Surrogate-model predictions for known or invented materials (not calculations).

[ML-r2SCAN+U] BaBiCoTiO₆ (R3): CBM effective mass = 2.10 m_e
[ML-r²SCAN] Pr3ReO7 (Cmcm): CBM effective mass = 4.6 m_e